Within ML-r2SCAN, tetragonal Fr₂CuF₄ (I4/mmm) is found to have a mh of 2.6 m_e.
Within ML-r2SCAN+rVV10 with HSE06 band edges, scheelite CaWO₄ (112)/cubic C (100) is found to have a valence band discontinuity ΔEv (positive if higher in CaWO₄) of -3.0 eV.
monoclinic KGeBS₄ (P2₁) (at 300 K) was studied in ML-r2SCAN, where its isotopically pure lattice thermal conductivity equals 1.0 W/m·K.
Within ML-HSE06, monoclinic SrGa₅CuSe₂S₇ (P2₁) is found to have a predicted VBM–CBM gap of 2.7 eV.
Within ML-r2SCAN+rVV10 with HSE06 band edges, tetragonal BiOF (001)/tetragonal Ba₂SnO₄ (001) is found to have a valence band discontinuity ΔEv (positive if higher in BiOF) of -1.3 eV.
Within ML-HSE06, Hf6Mn3Ir4Pd3Au3 (P4mm) is found to have a predicted VBM–CBM gap of 0.0 eV.
Within an ML model of a dielectric-dependent hybrid with spin–orbit coupling, LaₓBi₁₋ₓScO₃ (x = 0.5)/PbSnO₃, (001) orientation, at the in-plane lattice constant of YInO₃ (remark: this method failed a lab check) is found to have a conduction band discontinuity ΔEc (positive if higher in PbSnO₃) of -0.9 eV.
Within ML-r2SCAN, monoclinic Gd₁₂Ga₄O₂₃ (Pm) is found to have a static εr of 18.
Within ML-r2SCAN+rVV10, the (102) surface of Ta3Pt4Al2Sb3 (P-42m) is found to have a surface energy σ of 2.0 J/m2.
Within ML-r2SCAN+rVV10 with HSE06 band edges, a Zn-on-Se antisite (ZnSe) in cubic Hg₃ZnSe₄ (P4̄3m) (remark: further charges may be stable) is found to have a charge-state transition level (+1/0) referenced to the VBM of 0.4 eV.
the orthorhombic YSb₃S₆ (110) surface (Pmn2₁) was studied in ML-r2SCAN, where its valence band maximum below the vacuum level equals 5.8 eV.
orthorhombic BaAg₂ (121) with a trigonal BaMg₂P₂ (0001) overlayer was studied in ML-r2SCAN+rVV10 (remark: this method failed a lab check), where its W_sep equals 1.1 J/m2.
AgBi2VO6 (Cc) was studied in ML-r2SCAN, where its ion-clamped dielectric constant equals 5.5.
orthorhombic Ba₃RaLa₆Zn₃O₁₆ (Pba2) was studied in ML-r2SCAN (remark: without LO-TO splitting), where its top zone-centre optical mode equals 612 cm⁻¹.
The (101) surface of NdLiS2 (P4/nmm) was studied in ML-RPBE, where its energy of adsorption of CO (GGA-RPBE) equals -0.2 eV.
Within ML-r2SCAN+rVV10, a-SnO₂-ZnO-SiO₂-Ga₂O₃ (molar ratio 41.9:29:21.5:7.5) (remark: a learned potential made the glass) is found to have a formation energy relative to the pure elements of -2.0 eV atom⁻¹.
Within ML-r2SCAN+rVV10, the (110) surface of PbWO4 (Pbcn) is found to have a valence band maximum below the vacuum level of 6.5 eV.
the trigonal ScSiO₃ (21̄1̄2) surface (P3̄1m) was studied in ML-r2SCAN, where its surface energy σ equals 1.2 J/m2.
Within ML-r2SCAN+rVV10, tetragonal Mo₃B₂ (100) with an ilmenite-type CaSnO₃ (011̄2) overlayer (remark: this method failed a lab check) is found to have a W_sep of 2.7 J/m2.
Within ML-r2SCAN, spinel lithium tetrachlorozincate is found to have a mh of 1.9 m_e.
Within ML-r2SCAN and r2SCAN+rVV10, monoclinic C₅H₈N₄O₄ (P2₁) is found to have a static εr of 4.2.
NaAl2InPb2I8Cl8 (P-1) was studied in ML-r2SCAN+rVV10, where its electron band mass equals 3 m_e.
Within ML-r2SCAN, Ca4RhLi (C2/c) is found to have a ħω_p of 2.9 eV.
The (10-1) surface of K2Ta2WTeO12 (C2/m) was studied in ML-r2SCAN, where its valence band maximum below the vacuum level equals 5.7 eV.
Within ML-r2SCAN+rVV10 with HSE06 band edges, I4/mcm W5Si3(101) on R-3 CaPtF6(01-12) (remark: this method failed a lab check) is found to have a Schottky barrier Φn of 1.3 eV.
Within ML-r2SCAN+rVV10, trigonal MgI₂ (0001) with an α-GaGeTe (0001) overlayer (remark: this method failed a lab check) is found to have a W_sep of 0.2 J/m2.
rhombohedral RbAgI₂ (R32) was studied in ML-r2SCAN, where its shear modulus of elasticity equals 4.6 GPa.
Within ML-r2SCAN, the (0001) surface plane of rhombohedral MgZrO₃ (magnesium zirconate) (R3̄) is found to have a meta-GGA (r2SCAN) adsorption energy for *O of 3.2 eV.
Within ML-r2SCAN+U and HSE06, La5Mo2O12 (Pmn21) is found to have a static εr of 21.
Within an ML model of a learned potential, amorphous Sc74Si16Mg10 oxide is found to have a density of 3.6 g/cm3.
Within ML-r2SCAN, tetragonal Hf₂Si₃SnO₁₂ (I4̄) is found to have a bulk modulus B of 225 GPa.
monoclinic BaO₂ (barium peroxide) (C2/c) was studied in ML-HSE06, where its ion-clamped dielectric constant equals 3.2.